# Approximate values from a learned model for known or invented materials (not first-principles results)

| Formula | Symmetry | Functional | Remark | Result |
|---|---|---|---|---|
| M-SmTaO4 | - | ML-r²SCAN | - | electronic contribution to the dielectric constant 4.32 |
| KAuHfTe3 | P21/m | ML-r²SCAN+rVV10 | without LO-TO splitting | top zone-centre optical mode 174 cm⁻¹ |
| scandium trialuminide (111) on a silicon nitride (10−10) (α-silicon nitride type) substrate | - | ML-r²SCAN+rVV10 | this method failed a lab check | work of interfacial separation per unit area 2.43 J/m^2 |
| amorphous Y72Zr19Ti9 oxide | - | ML-r²SCAN | a learned potential made the glass | static dielectric constant 20.3 |